Surrogate-model predictions

We ran ML-predicted r2SCAN+rVV10 on a VIr3(111)/FeNi(100) stack and found that its W_sep is 4.48 J m-2. We ran ML-predicted r2SCAN+rVV10 on a CuS(0001)/TaC(100) stack and found that its W_sep is 1.71 J m-2. When a NbO(110)/Mo3B2(201) stack is calculated with ML-predicted r2SCAN+rVV10, the W_sep is 3.28 J m-2. When a TiGa3(101)/GdTaO4(010) stack is calculated with ML-predicted r2SCAN+rVV10 (remark: this method failed a lab check: work of separation), the W_sep is 1.2 J m-2. We ran ML-predicted r2SCAN+rVV10 on a RhF3(0001)/ZnPdF6(0001) stack and found that its W_sep is 2.5 J m-2. When a TiO2(110) [P4_2/mnm]/P(010) stack is calculated with ML-predicted r2SCAN+rVV10, the W_sep is 0.28 J m-2. We ran ML-predicted r2SCAN+rVV10 on a SrO(100)/Cu2S(102) stack and found that its W_sep is 0.96 J m-2. When a TmNiSb(110)/SrCuAs(10-10) stack is calculated with ML-predicted r2SCAN+rVV10, the W_sep is 1.41 J m-2. We ran ML-predicted r2SCAN+rVV10 on Pm-3m NdZn(100) on Fm-3m ThN(100) and found that its W_sep is 2.58 J m-2. When a TbPO4(100)/AlSb(110) stack is calculated with ML-predicted r2SCAN+rVV10, the W_sep is 0.93 J m-2. We ran ML-predicted r2SCAN+rVV10 on a Mo2N(100)/SrUO4(01-12) stack (remark: this method failed a lab check: work of separation) and found that its W_sep is 1.89 J m-2. We ran ML-predicted r2SCAN+rVV10 on I4/mmm ZrAl3(001) on Pnnm RuAs2(101) (remark: this method failed a lab check: work of separation) and found that its W_sep is 2.8 J m-2. We ran ML-predicted r2SCAN+rVV10 on Fm-3m Li2S(110) on P4/nmm CaHBr(001) and found that its W_sep is 0.27 J m-2. When I4/mmm Rb2HgO2(101) on P42/nmc HfO2(001) is calculated with ML-predicted r2SCAN+rVV10, the W_sep is 0.26 J m-2. When a Cu(110)/Sn(110) stack is calculated with ML-predicted r2SCAN+rVV10, the W_sep is 2.32 J m-2. When an YPt2(100)/YIr2(100) stack is calculated with ML-predicted r2SCAN+rVV10, the W_sep is 5.01 J m-2. We ran ML-predicted r2SCAN+rVV10 on R-3c AlF3(01-12) on R-3m B(01-12) and found that its W_sep is 1.91 J m-2. We ran ML-predicted r2SCAN+rVV10 on a Lu2O3(110)/Sc2O3(110) stack and found that its W_sep is 2.92 J m-2. When a CsPbCl3(110)/LaScO3(001) stack is calculated with ML-predicted r2SCAN+rVV10, the W_sep is 0.93 J m-2. When a GaAs(110)/ZrGeTe4(010) stack is calculated with ML-predicted r2SCAN+rVV10, the W_sep is 0.34 J m-2. We ran ML-predicted r2SCAN+rVV10 on Ca(001) on Mg-ended KMgF3(001) (cubic perovskite structure) (remark: this method failed a lab check: a work of adhesion's change between two substrates) and found that its W_sep is 0.42 J m-2. We ran ML-predicted r2SCAN+rVV10 on a TiAlN2(001) [rock salt (100)]/Na2HgO2(001) stack (remark: this method failed a lab check: work of separation) and found that its W_sep is 0.94 J m-2. When an Y3Ge5(001)/Nb(110) stack is calculated with ML-predicted r2SCAN+rVV10, the W_sep is 3.15 J m-2. We ran ML-predicted r2SCAN+rVV10 on a Cu15Si4(110)/Th(110) stack and found that its W_sep is 3.34 J m-2.